Values estimated by a neural network for possibly hypothetical materials:

With ML-r²SCAN+rVV10 with HSE06 band edges, we obtain for P-4m2 CdZnTe2(100) [zincblende (110)] on I-42d AgInTe2(001) a VBO (CdZnTe₂ − AgInTe₂) of -0.19 eV.
With ML-r²SCAN+rVV10, we obtain for Cs₅ICl₄ [C2/m] an effective mass (holes) of 3.5 m_e.
Calculations on GdAsS₃ [C2/m] with ML-DFT-HSE06 yield an ε_∞ of 6.55.
With ML-r²SCAN+rVV10, we obtain for a bilayer of AgC₂Te₂O₆F₆ (remark: this method failed a lab check) a separation energy per unit area of 0.243 J/m^2.
Calculations on a Pr₂Zr₂O₇/GaAs stack with ML-r²SCAN with hybrid band edges (remark: a learned potential made the glass; this method failed a lab check; 4f levels left out) yield an electron tunneling barrier of 1.86 eV.
With ML-r²SCAN with HSE06 band edges, we obtain for Li on S's site in Li2ZnSeS [R3m] (remark: further charges may be stable) a donor level (0/1+) above E_v of 2.44 eV.
Calculations on the (210) surface of WNi9Si2 [P4/mmm] with ML-DFT-r2SCAN yield a WF of 4.87 eV.
With an ML model of a dielectric-dependent hybrid + SOC, we obtain for the interface of YInO₃ with NaTaₓSb₁₋ₓO₃ (x = 0.5), coherently strained to (001)-oriented PrScO₃ (remark: this method failed a lab check) a CBO (NaTa₀.₅Sb₀.₅O₃ − YInO₃) of -0.67 eV.
With ML-DFT-r2SCAN, we obtain for the (010) face of AlSr₂BaO₄F [P2₁] (from the bulk band edges) an ionization energy of 3.85 eV.
With ML-DFT-HSE06, we obtain for Te on Sc's site in NaScTe2 [P63/mmc] (remark: further charges may be stable) a donor level (0/1+) above E_v of 0.46 eV.
With ML-r²SCAN+rVV10, we obtain for the ZrTe₂/1L-GaS contact a W_ad (unrelaxed) of 0.23 J/m^2.
Calculations on amorphous Se-Te-As (23 at.% Te and 21 at.% As, balance Se) with ML-r²SCAN+D3 (remark: a learned potential made the glass) yield an energy of formation (E_form) of 0.04 eV/atom.
With ML-DFT-r2SCAN, we obtain for Ti₃V on top of Al₂O₃ (remark: a learned potential made the glass) a W_sep (unrelaxed) of 4.07 J/m^2.
Calculations on zinc fluosilicate [Fm3̄m] with ML-r²SCAN+U yield a heat of formation of -3.17 eV/atom.
With ML-r²SCAN with HSE06 band edges, we obtain for the F vacancy in Ho₄Na₅Ge₄O₁₆F [I4̄] (in the growth that favours it most) (remark: further charges may be stable) a formation energy (E_F = E_g/2) of -0.28 eV.
With ML-r²SCAN with HSE06 band edges, we obtain for Ge on P's site in HgCr2(P2O7)2 [P2/c] (remark: further charges may be stable) a donor level (0/1+) above E_v of 0.63 eV.
With ML-RPBE, we obtain for the (401̄) face of Al₄Au₂Rh [C2/m] a WF of 4.26 eV.
With an ML model of a learned potential, we obtain for amorphous As70Al16Sr9La5 oxide a mass per unit volume of 3.72 g/cc.
With ML-r²SCAN+rVV10, we obtain for Cmcm YGe3(010) on Pmc21 ScAlN2(110) [wurtzite (10-10)] (remark: this method failed a lab check) a work of separation per unit area of 1.97 J/m^2.
Calculations on MnPrSrN₄ [P2₁/m] with ML-DFT-r2SCAN (remark: 4f levels left out) yield a predicted electronic band gap of 1.33 eV.
Calculations on Mg in Ag at 700 K with ML-DFT-r2SCAN yield a ΔG_seg at grain boundaries of -0.13 eV.
With ML-DFT-r2SCAN, we obtain for Ni₃Mo on top of Al₂O₃, interfacial oxygen 7 nm⁻² (remark: a learned potential made the glass; this method failed a lab check) an effective gate work function φ_m,eff of 5.60 eV.
Calculations on CdMoO₆P [P2₁/c] with ML-r²SCAN+U yield an effective mass (holes) of 8.6 m_e.
Calculations on a dilute Pt solute in In [I4/mmm] with ML-DFT-r2SCAN yield a ΔH_sol (elemental solute reference) of -0.41 eV.
Calculations on amorphous Ga35Zr10Al7S48 with ML-r²SCAN with HSE06's shift (remark: a learned potential made the glass; this method failed a lab check) yield a predicted band gap energy by the Tauc method of 1.95 eV.
Calculations on ZnNb₂MgF₁₂ [Cm] with ML-DFT-r2SCAN yield a rigidity modulus of 17.7 GPa.
With ML-DFT-r2SCAN, we obtain for BeBiKF₆ [P1̄] (remark: without LO-TO splitting) a highest-frequency Γ mode without LO–TO splitting of 793 cm⁻¹.
With ML-r²SCAN+U and HSE06, we obtain for AlCo₂LaO₅ [Fdd2] a static relative permittivity of 16.3.
With ML-r²SCAN with HSE06 band edges, we obtain for In on La's site in Ba2LaNbO6 [R-3] (remark: further charges may be stable) an acceptor level (1−/0) above E_v of 4.32 eV.
With ML-r²SCAN+U, we obtain for Cs7Rb16NaMo8O40 [I4/mcm] an effective mass (holes) of 15.4 m_e.
With ML-DFT-r2SCAN, we obtain for the (10-10) surface of V4CdC3 [P63/mmc] a *HCOO adsorption energy ΔE from r2SCAN of -2.69 eV.
Calculations on Sb on Se's site in Ba2SeS [Pmmn] with ML-DFT-HSE06 (remark: further charges may be stable) yield a donor level (0/1+) above E_v of 0.70 eV.